ML estimates for known or invented materials:

amorphous Fe0.57W0.06B0.37; ML-r2SCAN (remark: a learned potential made the glass); energy of formation ΔEf: 0.00 eV/atom
amorphous As61Al22Ba17 oxynitride with 47% N; ML-r²SCAN+rVV10 (remark: a learned potential made the glass); energy of formation ΔEf: -1.51 eV/atom
amorphous Sb32Si34Fe34; ML-r²SCAN+rVV10 (remark: a learned potential made the glass); energy of formation ΔEf: 0.19 eV/atom
amorphous Ge25K13Se62; ML-r²SCAN+rVV10 (remark: a learned potential made the glass); energy of formation ΔEf: -0.34 eV/atom
amorphous Sn46La24Si16N14 oxide; ML-r²SCAN+rVV10 (remark: a learned potential made the glass); energy of formation ΔEf: -2.43 eV/atom
amorphous C63H37 at 2.772 g/cm³; ML-r²SCAN+rVV10 (remark: a learned potential made the glass); energy of formation ΔEf: 0.33 eV/atom
amorphous WOxNy (O:N = 32:68); ML-r²SCAN+rVV10 (remark: a learned potential made the glass); energy of formation ΔEf: -1.05 eV/atom
amorphous Al0.64Y0.22Si0.14O1.57; ML-r²SCAN+rVV10 (remark: a learned potential made the glass); energy of formation ΔEf: -3.33 eV/atom
amorphous silicon-hydrogen (90 at.% Si and 10 at.% H, 2.280 g/cc); ML-r²SCAN+rVV10 (remark: a learned potential made the glass); energy of formation ΔEf: 0.26 eV/atom
amorphous Ge14Mo6Si4Ti76; ML-r²SCAN+rVV10 (remark: a learned potential made the glass); energy of formation ΔEf: -0.23 eV/atom
amorphous Si37Ga30Se33; ML-r²SCAN+rVV10 (remark: a learned potential made the glass); energy of formation ΔEf: -0.21 eV/atom
amorphous YPOxNy (Y:P = 64:36, O:N = 89:11); ML-r²SCAN+rVV10 (remark: a learned potential made the glass); energy of formation ΔEf: -3.23 eV/atom
amorphous B0.58Si0.42O1.71; ML-r²SCAN+rVV10 (remark: a learned potential made the glass); energy of formation ΔEf: -2.72 eV/atom
amorphous Ti0.47Zn0.46Co0.07; ML-r2SCAN (remark: a learned potential made the glass); energy of formation ΔEf: -0.07 eV/atom
amorphous NbSiScOxNy (Nb:Si:Sc = 78:20:2, O:N = 86:14); ML-r²SCAN+rVV10 (remark: a learned potential made the glass); energy of formation ΔEf: -2.65 eV/atom
amorphous Hf76Zr13Nb11 oxide; ML-r²SCAN+rVV10 (remark: a learned potential made the glass); energy of formation ΔEf: -3.62 eV/atom
amorphous Sn0.14Ge0.44Se0.42; ML-r²SCAN+rVV10 (remark: a learned potential made the glass); energy of formation ΔEf: -0.13 eV/atom
amorphous La0.83Ba0.09Hf0.08O1.495; ML-r²SCAN+rVV10 (remark: a learned potential made the glass); energy of formation ΔEf: -3.62 eV/atom
amorphous Ni0.34Zr0.31Cu0.18P0.17; ML-r2SCAN (remark: a learned potential made the glass); energy of formation ΔEf: -0.58 eV/atom
amorphous Al76Si18Ca6 oxynitride with 85% N; ML-r²SCAN+rVV10 (remark: a learned potential made the glass); energy of formation ΔEf: -1.58 eV/atom
amorphous Ta44La42Si14 oxide; ML-r²SCAN+rVV10 (remark: a learned potential made the glass); energy of formation ΔEf: -3.38 eV/atom
amorphous B59Al41 at 2.494 g/cm³; ML-r²SCAN+rVV10 (remark: a learned potential made the glass); energy of formation ΔEf: 0.16 eV/atom
amorphous Ga93Zn7 oxide; ML-r²SCAN+rVV10 (remark: a learned potential made the glass); energy of formation ΔEf: -1.98 eV/atom
amorphous SiLaOxNy (Si:La = 90:10, O:N = 9:91); ML-r²SCAN+rVV10 (remark: a learned potential made the glass); energy of formation ΔEf: -1.31 eV/atom